Estimated by a model fitted to DFT

surrogate HSE06 gives Y substituting for Ca next to a V_F vacancy in fluorite CaF2 a binding energy (positive if they attract) (Y_Ca(+1) + v_F(-1) → Y_Ca–v_F(0)) of 1.38 eV.
estimated HSE06 gives sulfur at a silicon site next to a N_i interstitial in 3C-SiC (remark: shallow levels aren't counted) a transition level above valence band (+1/0) of 2.16 eV.
estimated HSE06 predicts that an O interstitial beside interstitial Na in alpha-quartz SiO2 has an energy gain upon Na_i(+1) + O_i(-2) → Na_i–O_i(-1) of 2.9 eV.
surrogate HSE06 predicts that a calcium atom occupying a zirconium site paired with an extra, interstitial oxygen atom in Hf0.5Zr0.5O2 in hafnia's polar orthorhombic form, with Hf and Zr in alternate (001) planes has a E_B (neutral) of 1.4 eV.
surrogate HSE06 gives substitutional Ti on the Si site next to a single Y atom replacing Si in β-Si3N4 a binding energy of the pair in charge state -2 of -0.53 eV.
ML-HSE06 gives B on Sc's site next to a vacancy of O in bixbyite Sc2O3 a defect-pair binding energy for B_Sc(-1) + v_O(0) → B_Sc–v_O(-1) of 0.87 eV.
estimated HSE06 gives Mn at a site normally held by Ga with one Cl atom in an interstitial position as its nearest neighbour in beta-Ga2O3 (C2/m) a binding energy evaluated at the conduction band's bottom of 0.11 eV.
estimated HSE06 gives a complex of Y substituting for Al and Mg occupying one Al site at nearest-neighbour separation in theta-Al2O3 a binding energy (positive if they attract) (Mg_Al(0) + Y_Al(0) → Mg_Al–Y_Al(0)) of 0.37 eV.